Estimates for ideal, clean interfaces

Calculations on In2Ge2O7(010) [C2/m] on SrCaSn(001) [Pnma] with ML-predicted r²SCAN+rVV10 yield a separation work of 2.2 J/m2.
With ML-predicted r²SCAN+rVV10, we obtain for LiPb(01-12) [R-3m] on Ga4GeO8(001) [C2/m] (remark: this method failed a lab check: work of separation) a separation work of 1.51 J/m2.
With ML-predicted r²SCAN+rVV10, we obtain for PtIn2(110) [Fm-3m] on Ti5Si3(10-10) [P6_3/mcm] a separation work of 3 J/m2.
Calculations on SrPd5(10-10) [P6/mmm] on SrF2(110) [Fm-3m] with ML-predicted r²SCAN+rVV10 (remark: this method failed a lab check: work of separation) yield a separation work of 0.59 J/m2.
Calculations on MoP2(010) [Cmc2_1] on YCuS2(100) [Pnma] with ML-predicted r²SCAN+rVV10 (remark: this method failed a lab check: work of separation) yield a separation work of 0.53 J/m2.
With ML-predicted r²SCAN+rVV10, we obtain for I4/mmm Pt2Si(100) on I4/mmm TaNi2(001) a separation work of 3.87 J/m2.
Calculations on HfO2(100) [P4_2/nmc] on ZrO2(110) [Fm-3m] with ML-predicted r²SCAN+rVV10 yield a separation work of 3.72 J/m2.
With ML-predicted r²SCAN+rVV10, we obtain for P-421m BaSe3(101) on P-3m1 SrMg2As2(0001) a separation work of 0.63 J/m2.
Calculations on Pd2Si(0001) [P-62m] on Ag(111) [Fm-3m] with ML-predicted r²SCAN+rVV10 yield a separation work of 2.24 J/m2.
With ML-predicted r²SCAN+rVV10, we obtain for I4/mcm W5Si3(110) on Pm-3n V3Sb(110) a separation work of 5.67 J/m2.
With ML-predicted r²SCAN+rVV10, we obtain for Al4C3(0001) [R-3m] on SiSe2(100) [Ibam] a separation work of 0.3 J/m2.
Calculations on Co2MnAl(100) [Fm-3m] on Sb2Se3(100) [Pnma] with ML-predicted r²SCAN+rVV10 (remark: this method failed a lab check: work of separation) yield a separation work of 2.06 J/m2.
With ML-predicted r²SCAN+rVV10, we obtain for Mo3Ge(110) [Pm-3n] on Tb(10-11) [P6_3/mmc] a separation work of 3.79 J/m2.
With ML-predicted r²SCAN+rVV10, we obtain for TbHg(110) [Pm-3m] on Nb3Sn(110) [Pm-3n] a separation work of 3.08 J/m2.
With ML-predicted r²SCAN+rVV10, we obtain for LaMg2(111) [Fd-3m] on PrMg2(111) [Fd-3m] a separation work of 1.9 J/m2.
Calculations on P63/mmc TaS2(0001) on P4/mmm Sr2Nb5O9(001) with ML-predicted r²SCAN+rVV10 yield a separation work of 1.78 J/m2.
Calculations on Im-3m Cr(100) on P63/mmc Hf(10-11) with ML-predicted r²SCAN+rVV10 yield a separation work of 3.41 J/m2.
With ML-predicted r²SCAN+rVV10, we obtain for Ru(0001) [P6_3/mmc] on Y3GaO6(110) [Cmc2_1] (remark: this method failed a lab check: work of separation) a separation work of 1.23 J/m2.
With ML-predicted r²SCAN+rVV10, we obtain for CoAl(110) on BaO-ended BaTiO3(001) (cubic perovskite structure) (remark: this method failed a lab check: a work of adhesion's change between two substrates) an ideal work of separation (W_sep) of 0.81 J/m2.
Calculations on Co2FeAl(111) [Fm-3m] on CaS(100) [Fm-3m] with ML-predicted r²SCAN+rVV10 (remark: this method failed a lab check: work of separation) yield a separation work of 1.02 J/m2.
With ML-predicted r²SCAN+rVV10, we obtain for NiSi(011) [Pnma] on LaNbO4(110) [C2/c] (remark: this method failed a lab check: work of separation) a separation work of 1.15 J/m2.
With ML-predicted r²SCAN+rVV10, we obtain for Pnma GaO2H(100) on I41/amd ZrSiO4(110) a separation work of 1.3 J/m2.
Calculations on P63/mmc V2AlC(10-10) on Fm-3m NaBr(110) with ML-predicted r²SCAN+rVV10 (remark: this method failed a lab check: work of separation) yield a separation work of 0.37 J/m2.
With ML-predicted r²SCAN+rVV10, we obtain for Pm-3m HoHg(100) on Fm-3m NiSi2(110) a separation work of 3.1 J/m2.